{"compound": "AsVO4", "space_group": "Pnma", "method": "ML-r²SCAN+rVV10", "predicted least direct gap [eV]": 1.91}
{"compound": "SnPdB", "space_group": "Cmcm", "method": "ML-r2SCAN", "reflectance (450 nm) [%]": 58.2}
{"compound": "ZrYO4 (021) surface", "space_group": "C2/c", "method": "ML-r2SCAN", "tensile surface stress averaged over directions [N/m]": 1.97}
{"compound": "Ir3Ni2La3", "space_group": "P-62m", "method": "ML-r2SCAN", "volume [Å³/atom]": 20.4}